Y₂Pt₄MnAl₃ [P-4m2, No. 115] | ML-DFT-r2SCAN | plasmonic quality −ε1/ε2 at 633 nm: 0.31
Ag₂AuAl₇ [P-4m2, No. 115] | ML-DFT-r2SCAN | plasmonic quality −ε1/ε2 at 633 nm: 0.46
Au₂BiAs₂ [Cmcm, No. 63] | ML-DFT-r2SCAN | plasmonic quality −ε1/ε2 at 633 nm: 0.49
Cu6Mg5Si [Cmmm] | ML-DFT-r2SCAN | plasmonic quality −ε1/ε2 at 633 nm: 0.62
Sr₂TiPtGa₄ [P-3m1, No. 164] | ML-DFT-r2SCAN | plasmonic quality −ε1/ε2 at 633 nm: 0.13
YNi3Si2 [P6/mmm] | ML-DFT-r2SCAN | plasmonic quality −ε1/ε2 at 633 nm: 0.11
GaSc₂ [I4/mmm, No. 139] | ML-DFT-r2SCAN | plasmonic quality −ε1/ε2 at 633 nm: 0.08
YZr₂Ga₃ [P6/mmm, No. 191] | ML-DFT-r2SCAN | plasmonic quality −ε1/ε2 at 633 nm: 0.01